Formula, Space group, System, Functional, Remark, Result
B90Hf44Y, "Cmmm, #65", -, ML-DFT (r2SCAN), -, formation energy -0.99 eV per atom
Ba2O9P2V, "C2/c, #15", -, ML-r²SCAN+U, -, bulk modulus 68 GPa
CuInS4Si, "I-4, #82", Fe_In, ML-r²SCAN with HSE06 band edges, further charges may be stable, transition level above valence band (0/-1) 1.44 eV
InPt7 (001), "I4/mmm, #139", -, an ML model of the study of adsorption in HSE06 (starting from r²SCAN's structures), -, adsorption energy of N by HSE06 0.96 eV
Al7Fe4Co11Sn2Ru6, P3, -, ML-BEEF-vdW, -, formation energy -0.26 eV per atom
Zr2Cu on O-terminated diamond(001), -, -, ML-DFT (r2SCAN), -, interface energy -5.80 J/m²
B9LiO15Sr, "P4mm, #99", -, ML-hybrid DFT (HSE06), -, predicted band gap 7.45 eV
non-crystalline Hf0.27Te0.73, -, -, ML-r²SCAN+rVV10, a learned potential made the glass, formation energy -0.54 eV/atom
non-crystalline Ga0.11As0.33Se0.56, -, -, ML-r²SCAN+rVV10, a learned potential made the glass, formation energy -0.17 eV/atom
non-crystalline Sb0.43Te0.33Se0.24, -, -, ML-r²SCAN+rVV10, a learned potential made the glass, formation energy -0.06 eV/atom
AlZnInBi2O7, P2/m, "In migration by the interstitial mechanism, charge: 3, path: the easiest", ML-HSE06 on a learned potential's paths, -, migration barrier 0.64 eV
Tl(0001) on KCl(001) (rock salt structure), -, -, ML-r²SCAN+rVV10 with HSE06 band edges, -, electron barrier 2.54 eV